Machine-learning estimates.

Within ML-r2SCAN, Sr5RuPt2 (C2/m) is found to have an intraband plasma frequency of 1.99 eV.

Within an ML model of the study of adsorption in HSE06 (starting from r2SCAN's structures), the (010) facet of Al3 O6 Sc1 (No. 11) is found to have an E$_{ad}$ of F using HSE06 of 0.63 eV.

Al5 Bi3 O12 (No. 148) was studied in ML-r2SCAN, where its electronic part of the relative permittivity (ε$_{el}$) equals 4.38.

Within ML-r2SCAN, amorphous Zr90P10 (remark: a learned potential made the glass; the modulus is about 15% above a fully relaxed glass's) is found to have an E-modulus of 81 GPa.

Within ML-r2SCAN with HSE06 band edges, F on S's site in ZnP2S6 (C2/c) (in the growth that favours it most) (remark: further charges may be stable) is found to have an E$_{form}$ (E$_F$ at midgap) of 1.17 eV.

Within ML-r2SCAN, a dilute Sb impurity in bismuth (No. 139) is found to have an impurity solution energy relative to its pure element of 0.15 eV.

As4 Ca4 Ge1 (No. 218) was studied in ML-r2SCAN+rVV10, where its compression modulus equals 52 GPa.

The (010) facet of Au3 Ge1 Pt4 (No. 11) was studied in ML-r2SCAN, where its surface energy per unit area equals 1.17 J/m^2.

Within an ML model of the study of a defect (r2SCAN, against HSE06's band edges, with one trapped carrier's self-interaction removed), Fe on La's site in La3VO7 (Cmcm) (remark: further charges may be stable) is found to have a ΔE$_f$ of the defect at midgap under optimal growth conditions for its formation of 1.50 eV.

Ca2FeCoH8 (Pmm2) was studied in ML-r2SCAN+rVV10, where its predicted E$_g$ equals 0.00 eV.

Within ML-r2SCAN, amorphous Si0.45La0.36Al0.19O0.917N0.539 (remark: a learned potential made the glass) is found to have a formation energy of -2.54 eV atom⁻¹.

The (0001) facet of Ir3 Sc2 Si1 (No. 194) was studied in an ML model of the study of adsorption in HSE06 (starting from r2SCAN's structures), where its E$_{ad}$ of O using HSE06 equals -0.70 eV.